Estimates, from a fitted model

For each compound: ML-estimated thermal conductivity κ [W m⁻¹ K⁻¹]; ML-estimated melting point [kelvin]; ML-estimated shear modulus [GPa]; ML-estimated Debye temperature Θ_D [K]
Co3Sn0.08In1.92S2 = 2.5, 1192, 53, 345
KFeSCl2 = 1.4, 794, 11.2, 216
EuFe1.89Co0.11As2 = 2.9, 1397, 34.7, 242
Ca4Yb0.61Y0.39Al3O10 = 2.8, 2095, 64, 568
Al2As4Ba3 = 1.2, 1602, 24.6, 233
ordered RbTe0.5SeS0.5 = 0.50, 730, 7.9, 145
Zn0.7888Mg0.1972Te0.755Sb0.259 = 2.6, 1298, 21.3, 224
MgSe0.06S0.94 = 4.9, 1951, 51, 522
FBr = 1.3, 250, 6.0, 144
Zn0.74Mg0.26Se = 5.0, 1598, 24.4, 267
KHoTe2 = 1.9, 1595, 18.8, 187
HfS0.19Se1.81 = 3.7, 1627, 24.9, 197
AlVPd2 = 10, 1636, 45.8, 260
EuI3 = 1.0, 841, 8.4, 116
Yb2AlP3 = 2.8, 1731, 38.5, 292
Tm2Ba3Cd15S21 = 1.1, 1482, 21.7, 228